Task: estimate the ML-r2SCAN+rVV10 result for C14H9ClF2O2S in P-1, triclinic.
Answer: mean electron mass 7 m_e

Task: estimate the ML model of a learned potential result for non-crystalline Se-Te-Sb (33 at.% Te and 19 at.% Sb, balance Se).
Answer: density 5.3 g/cm³

Q: What does ML-r²SCAN give for a neutral S vacancy in Tl6Te3S in C2/m (S-rich)?
A: The defect formation energy is 1.8 eV.

Q: What does ML-r2SCAN with HSE06 band edges give for the Ti_Al defect in Al2La2O7Sr in I4/mmm, tetragonal (remark: further charges may be stable)?
A: The transition level above valence band (+1/0) is 3.7 eV.

Q: What does ML-HSE06 with spin–orbit coupling give for Si0.53125Ge0.4375Sn0.03125/Si0.875Sn0.125 on AlAs(110) (remark: this method failed a lab check)?
A: The electron barrier from the first layer into the second is -0.2 eV.

Q: What does ML-r²SCAN give for a-Ni-Y (12 at.% Y, balance Ni) (remark: a learned potential made the glass; the modulus is about 15% above a fully relaxed glass's)?
A: The Young's modulus is 109 GPa.

Q: What does ML-r2SCAN+rVV10 with HSE06 band edges give for monoclinic In6S7(100)/rhombohedral GaF3(0001), coincidence cell 3?
A: The valence offset (film less substrate) is 5.8 eV.

Task: estimate the ML-r2SCAN+rVV10 result for non-crystalline Se-Te-In-Ge (17 at.% Te, 16 at.% In and 6 at.% Ge, balance Se) (remark: a learned potential made the glass).
Answer: Young's modulus 21 GPa